formula, space group, system, theory, remark, result
VW3, "P4/mmm, No. 123", "neutral missing vanadium atom, V-rich limit", ML-r²SCAN, -, formation energy 3.8 eV
AlBe2AgTe4, "I-4, No. 82", "neutral missing Ag atom, Ag-rich limit", ML-r²SCAN, -, formation energy 0.7 eV
Ti3C2, P4/mbm, (211) surface, ML-RPBE, -, DFT-RPBE OH adsorption energy -2.3 eV
SbAlTe3, "P21/m, No. 11", -, ML-r²SCAN+rVV10, without LO-TO splitting, top zone-centre optical mode 355 cm-1
NaAgRuF6, P-31c, -, ML-r²SCAN, -, effective hole mass 10 m_0
PbO2, "I4/mmm, No. 139", "(001)-oriented surface, from the bulk band edges", ML-r²SCAN, -, VBM depth below vacuum 8.0 eV
Ir3Sb, "I4/mmm, No. 139", (112)-oriented surface, ML-r²SCAN, -, vacuum work function 4.8 eV
Nb6O, "P-1, No. 2", (1-10)-oriented surface, ML-r²SCAN, -, vacuum work function 4.0 eV
Ti6ZnGa, P-6m2, -, ML-r²SCAN, -, predicted bandgap energy 0.0 eV
AuAl3ScZr3, "P4mm, No. 99", -, ML-r²SCAN, -, bulk resistivity at room temperature 39 μΩ-cm
β-Al1.25In0.25Ga0.5O3–β-Al0.75In0.25GaO3 heterointerface grown on β-Al1.25In0.5Ga0.25O3(010), -, -, an ML model of a dielectric-dependent hybrid+SOC, this method failed a lab check, conduction-band offset (β-Al0.75In0.25GaO3 minus β-Al1.25In0.25Ga0.5O3) -0.2 eV
MnIr2Ge, "Fm-3m, No. 225", (110)-oriented surface, ML-r²SCAN, -, vacuum work function 4.8 eV
InCu2Mg8, "C2/m, No. 12", -, "ML-r²SCAN, quasi-harmonic to first order", -, r²SCAN orientation-averaged coefficient of linear thermal expansion at room temperature 19 10⁻⁶/K
Th2TlCs3Te6, "C2/m, No. 12", -, ML-r²SCAN+rVV10, -, effective hole mass 0.8 m_0
BaZrO3(100)/K3AuO(110) heterointerface, -, -, ML-r²SCAN+rVV10 with HSE06 band edges, -, valence-band offset (BaZrO3 minus K3AuO) -1.3 eV
niocalite (NbCa7Si4O17F), -, B dopant on a Si site, ML-DD-RSH-CAM, further charges may be stable, ε(0/−1) − E_v 3.0 eV